Rough figures, taken from calculations and perturbed at random

* α-Al2O3, nearest-neighbor pair of substitutional Zn on the Al sublattice and a N_O substitution: approximate HSE06 energy lowering upon pairing, N_O(-1) + Zn_Al(-1) → N_O–Zn_Al(-2) -0.6 eV
* monoclinic HfO2 in P21/c, 1NN complex of a single Ta atom replacing Hf with N substituting for O: approximate HSE06 binding energy (positive if they attract) (Fermi level at the conduction band's bottom) -0.27 eV